Estimated by a model fitted to DFT

ML-estimated HSE06 run on wurtzite AlN, interstitial nickel beside lithium replacing an aluminum atom finished: pair binding energy at total charge 0 = 2.85 eV
ML-predicted HSE06 run on 4H-SiC, As_Si-Li_i complex finished: binding energy (attraction positive) for As_Si(+1) + Li_i(+1) → As_Si–Li_i(+2) = -0.39 eV
ML-predicted HSE06 run on HfZrO4 in Pc, Ti_Zr substitutional defect immediately neighbouring the Ta_Hf substitutional defect, an ordered alloy finished: binding energy (positive if they attract) (Ta_Hf(0) + Ti_Zr(-1) → Ta_Hf–Ti_Zr(-1)) = 0.17 eV
ML-predicted HSE06 run on polar orthorhombic HfO2 in Pca21, nearest-neighbour pair of an extra Cr atom between lattice sites and the Hf_O substitutional defect finished: binding energy associated with Hf_O(-1) + Cr_i(0) → Hf_O–Cr_i(-1) = 1.55 eV
ML-predicted HSE06 run on β-Ga2O3, complex of Sn substituting for Ga and a single Mo atom replacing Ga at nearest-neighbour separation finished: energy released by the reaction Mo_Ga(+1) + Sn_Ga(+1) → Mo_Ga–Sn_Ga(+2) = -0.37 eV